Estimates for ideal, clean interfaces

ML-estimated r2SCAN+rVV10 predicts that P63/mmc MnBi(10-10) on Pm-3m YbIn(110) has a work of interfacial separation of 1.28 J/m^2.